According to ML-r2SCAN+rVV10, ordered Mg$_{0.5}$Cd$_{0.5}$Br$_2$ (R$\bar{3}$m) has a conduction-band effective mass of 0.36 mₑ.